Estimates for ideal, clean interfaces

Task: estimate the ML-r²SCAN+rVV10 result for the hexagonal LaCu₂(0001)/cubic AlSb(111)A interface (remark: this method failed a lab check: work of separation).
Answer: work of separation 1.96 J/m²

Task: estimate the ML-r²SCAN+rVV10 result for the MoN(101̄0)–Pb(001) interface (remark: this method has passed no lab check, and failed one on pairs that react).
Answer: work of separation 0.96 J/m²

Q: What does ML-r²SCAN+rVV10 give for the cubic ThN(100)/rhombohedral ZnPtF₆(011̄2) interface (remark: this method failed a lab check: work of separation)?
A: The work of separation is 5.52 J/m².

Q: What does ML-r²SCAN+rVV10 give for the hexagonal NbN(101̄2)/hexagonal C(0001) interface?
A: The work of separation is 1.28 J/m².

Q: What does ML-r²SCAN+rVV10 give for the α-silicon nitride-type Si₃N₄(101̄0)–CuPd(110) interface (remark: this method failed its lab check)?
A: The work of separation is 2.3 J/m².

Task: estimate the ML-r²SCAN+rVV10 result for the hexagonal TiB₂(0001)/orthorhombic ZrSi(111) interface.
Answer: work of separation 4.16 J/m²

Q: What does ML-r²SCAN+rVV10 give for the hexagonal TaSi₂(0001)/trigonal SiO₂(011̄1) interface (remark: this method failed a lab check: work of separation)?
A: The work of separation is 1.96 J/m².

Task: estimate the ML-r²SCAN+rVV10 result for the tetragonal Sn(101)/orthorhombic RuSb₂(110) interface (remark: this method failed a lab check: work of separation).
Answer: work of separation 1.14 J/m²